According to ML-r2SCAN+U shifted to the HSE06 gap, MgNiPt2O6 (Cmmm) has a direct absorption edge (α = 10 μm⁻¹) of 3.41 eV.

At the ML-r2SCAN+U shifted to the HSE06 gap level, rhombohedral NiAs$_2$FeO$_6$ (R3) shows a limiting efficiency of a 0.5-micrometre-thick solar cell based on the direct absorption spectrum of 2.0 %.

According to ML-r2SCAN+U, monoclinic K$_3$Ca$_3$HfV$_4$O$_{15}$ (C2/c) has a Poisson's ratio (μ) of 0.281.

According to ML-r2SCAN, hexagonal InNbCr$_4$Al$_2$ (P-6m2) has a first (lowest) plasmon energy of 16.2 eV.

According to ML-r2SCAN, orthorhombic Ba$_2$CaPuAs$_2$N (Cccm) has a magnetic moment per atom of 0.276 μB per atom.

At the ML-r2SCAN level, monoclinic GaTa$_6$C$_3$S$_6$ (C2/m) shows a σ$_{abs}$/V for a small spherical nanoparticle in water at λ = 400–700 nm of 11.6 μm²/μm³.

According to ML-r2SCAN, monoclinic GdBi$_4$O$_8$ (Cm) has a mean-field ordering temperature of 8.1 K.

According to ML-r2SCAN+rVV10, monoclinic Ag$_3$NbO$_4$ (C2/c) has an energy of cohesion of 4.80 eV per atom.